Learned estimates of DFT results for real and hypothetical materials (not calculations)

| compound | space group | system | functional | remark | result |
|---|---|---|---|---|---|
| La3Lu5O12 | I212121 | - | ML-DFT (r2SCAN) | - | formation energy per atom -3.8 eV/atom |
| amorphous Sn57Ga23Zn20 oxide | - | - | ML-DFT (r2SCAN) | a learned potential made the glass | static relative permittivity εr 14 |
| scandium orthotantalate (ScTaO4) | #141 | (100) slab, from the bulk band edges | ML-DFT (r2SCAN) | - | valence band maximum below the vacuum level 8.0 eV |
| ZnGaSiN3 | #4 | - | ML-hybrid DFT (HSE06) | - | predicted band gap 4.3 eV |
| Sb2PuAmO6 | #8 | - | ML-DFT (r2SCAN) | - | formation energy per atom -2.4 eV/atom |
| ZrNb2Al2C2 | #166 | - | ML-DFT (r2SCAN) | - | compression modulus 167 GPa |
| cubic cesium lead bromide (110) grown on cubic tin(110), lattice match 2 | - | - | ML-r²SCAN+rVV10 | this method failed a lab check | work of interfacial separation 0.5 J/m² |
| Co3Ru | #225 | - | ML-DFT (r2SCAN) | - | compression modulus 219 GPa |
| Sc2NbBr3 | #164 | - | ML-DFT (r2SCAN) | - | shear modulus μ 12 GPa |
| CrBi2BrClO5 | #2 | 300 K | ML-DFT (r2SCAN) | - | isotopically pure lattice thermal conductivity 1.1 W/(m K) |
| LaOSe | P21/c | - | ML-r²SCAN+U and HSE06 | - | high-frequency relative permittivity 6.4 |
| Cr5Rh11Sn8 | #123 | - | ML-DFT (r2SCAN) | - | compression modulus 168 GPa |
| Dy3SO2F3 | P-4 | - | ML-DFT (r2SCAN) | - | effective hole mass 1.6 m₀ |
| GaAlSnTe | #164 | - | ML-r²SCAN+rVV10 | - | predicted band gap 0.0 eV |
| Ba5La3Zn3TaO15 | #186 | - | ML-DFT (r2SCAN) | - | predicted band gap 3.6 eV |
| a-S-Sb-As-Ga (35 at.% Sb, 11 at.% As and 9 at.% Ga, balance S) | - | - | ML-r²SCAN+D3 | a learned potential made the glass | predicted energy gap excluding band tails 1.5 eV |